# Values estimated by a neural network (not calculations)

According to ML-r²SCAN, Pt6PdAl5 [Immm] has an average interband contribution to Im(ε) in the 800–2500 nm range of 32. According to ML-r²SCAN, CaAl2Ag3 [P-3m1] has an average interband contribution to Im(ε) in the 800–2500 nm range of 36. According to ML-r²SCAN, Lu2CoAg6Pd [Pnnm] has an average interband contribution to Im(ε) in the 800–2500 nm range of 41. According to ML-r2SCAN+rVV10, HfAsS4 [C2/m] has an average interband contribution to Im(ε) in the 800–2500 nm range of 2. According to ML-r²SCAN, CaNiAl9 [P63/mmc] has an average interband contribution to Im(ε) in the 800–2500 nm range of 61. At the ML-r²SCAN level, Ca5Zn7Cu3Pd9Ru6 [I4/mmm] shows an average interband contribution to Im(ε) in the 800–2500 nm range of 42. According to ML-r²SCAN, BaPtAuIn [R3m] has an average interband contribution to Im(ε) in the 800–2500 nm range of 23. At the ML-r²SCAN level, Zn18SnRh15Au2 [P4mm] shows an average interband contribution to Im(ε) in the 800–2500 nm range of 30. According to ML-r²SCAN, V3W4Cr [P4/mmm] has an average interband contribution to Im(ε) in the 800–2500 nm range of 35. At the ML-r²SCAN level, Sr9La3Cu37Pt2 [C2/m] shows an average interband contribution to Im(ε) in the 800–2500 nm range of 44. According to ML-r²SCAN, Ca9Zn3GaPd16Pt8 [C2/m] has an average interband contribution to Im(ε) in the 800–2500 nm range of 37. At the ML-r²SCAN level, Pt6Sc5Au [Immm] shows an average interband contribution to Im(ε) in the 800–2500 nm range of 35.